# Values estimated by a neural network for known or invented materials (not first-principles results)

We ran ML-r2SCAN+rVV10 on a (0 1 1)-oriented surface of orthorhombic K2Se3 (space group Pnma) and found that its valence band maximum below the vacuum level is 4.0 eV.
When a (1 1 -1)-oriented surface of monoclinic Mn8Sb15AsO33 (space group Pm) is calculated with ML-r2SCAN+U+rVV10, the valence band maximum below the vacuum level is 4.9 eV.
We ran ML-r2SCAN+rVV10 on the (110) surface of MnS6F2 (space group C2/m) and found that its valence band maximum below the vacuum level is 5.6 eV.
We ran ML-r2SCAN on a (1 0 1)-oriented surface of orthorhombic Cd2TiO4 (space group Pnma) and found that its valence band maximum below the vacuum level is 6.1 eV.
We ran ML-r2SCAN+rVV10 on a (10-11)-oriented surface of rhombohedral YGeTe3 (space group R-3) and found that its valence band maximum below the vacuum level is 5.4 eV.
When the (310) surface of K2TiP2S5O3 (space group C2) is calculated with ML-r2SCAN, the valence band maximum below the vacuum level is 5.8 eV.
We ran ML-r2SCAN+rVV10 on a (1 0 0)-oriented surface of monoclinic TlUO3Cl (space group P21/m) and found that its valence band maximum below the vacuum level is 6.5 eV.
When a (0001)-oriented surface of hexagonal ZnTe (space group P63mc) is calculated with ML-r2SCAN+rVV10, the valence band maximum below the vacuum level is 5.4 eV.
When the (010) surface of ZrGeTe4 (space group Cmc21) is calculated with ML-r2SCAN+rVV10, the valence band maximum below the vacuum level is 4.8 eV.
When a (2 0 1)-oriented surface of monoclinic C5O2SnS4 (space group C2/m) is calculated with ML-r2SCAN, the valence band maximum below the vacuum level is 5.9 eV.
We ran ML-r2SCAN+rVV10 on a (0 1 0)-oriented surface of monoclinic CuHfSnO5 (space group Cc) and found that its valence band maximum below the vacuum level is 6.5 eV.
When a (1 0 0)-oriented surface of orthorhombic MgMnTeBr2 (space group Ibam) is calculated with ML-r2SCAN+rVV10, the valence band maximum below the vacuum level is 5.9 eV.